Surrogate-model predictions for known or invented materials (not calculations)

formula	symmetry	system	functional	remark	result
tetragonal CHg₂Mg₁₂O₁₉Zn	P-4m2	-	ML-HSE06 hybrid DFT	-	high-frequency dielectric constant 3.5
monoclinic AgGaO₄	P2/c	at 300 K	ML-r2SCAN meta-GGA	-	monoisotopic lattice thermal conductivity 17 W/mK
orthorhombic silica (SiO₂)	Pnma	oxygen interstitial	ML-r2SCAN with HSE06 band edges	further charges may be stable	(+/0) donor level above the valence band 1.3 eV
orthorhombic PbSc₂Se₄	Pnma	(010) face	ML-r2SCAN meta-GGA	-	specific surface energy 0.5 J m⁻²
La2O	P4/nmm	(104) surface	ML-r2SCAN meta-GGA	-	electron work function 2.6 eV
Al3O3P	R-3m	O vacancy	ML-DD-RSH-CAM	further charges may be stable	(0/-) acceptor level above the valence band 4.1 eV
monoclinic Hf₃ScSi₄	Pm	Si/Sc site exchange, charge: 0	ML-r2SCAN meta-GGA	-	total energy change on exchanging the positions of two nearby atoms 4.1 eV
junction between Al₀.₈₁₂₅Ga₀.₁₈₇₅P and In₀.₁₈₇₅Al₀.₈₁₂₅P on Al₀.₈₇₅Ga₀.₁₂₅P(001)	-	-	ML-HSE06 with spin–orbit coupling	this method failed a lab check	valence band offset E_v(Al₀.₈₁₂₅Ga₀.₁₈₇₅P) − E_v(In₀.₁₈₇₅Al₀.₈₁₂₅P) -0.1 eV
Te3SiO5	P21	(101) surface	ML-r2SCAN meta-GGA	-	ionisation energy 5.6 eV
glassy Se₀.₆₇Ge₀.₁₉Te₀.₁₄	-	-	ML-r2SCAN+rVV10	a learned potential made the glass	Young's modulus (Y) 14 GPa
monoclinic In₂SnTe₂	C2/m	-	ML-HSE06 hybrid DFT	-	predicted electronic band gap 0.0 eV
hexagonal AsClHg₃S₄	P6₃mc	-	ML-r2SCAN meta-GGA	-	predicted electronic band gap 1.9 eV
glassy zirconium lanthanum strontium oxynitride (Zr₀.₈₂La₀.₁₃Sr₀.₀₅O₀.₅₉₇N₀.₈₅₉)	-	-	ML-r2SCAN+rVV10	a learned potential made the glass	density ρ 5.6 g/cm3
glassy S₀.₆₆Si₀.₁₄Ge₀.₁₃As₀.₀₇	-	-	ML-HSE06 hybrid DFT	a learned potential made the glass	predicted band gap excluding tail states 3.2 eV
orthorhombic Cl₁₄Hf₆N	Cmce	-	ML-r2SCAN meta-GGA	-	hole mass 6 m₀
tetragonal Cu₂S₂Sr	I4₁/amd	(001) face	ML-r2SCAN meta-GGA	-	specific surface energy 0.5 J m⁻²